Estimated by a model fitted to DFT

Within ML-estimated HSE06, the (W_Zr–Ta_Zr) defect complex in monoclinic ZrO2 (remark: shallow levels aren't counted) is found to have a trap level E_t − E_v (+1/+2) of 3.34 eV.

The (O_i–Fe_Si) defect complex in low quartz (SiO2) was studied in surrogate HSE06 (remark: shallow levels aren't counted), where its trap level E_t − E_v (+1/+2) equals 0.05 eV.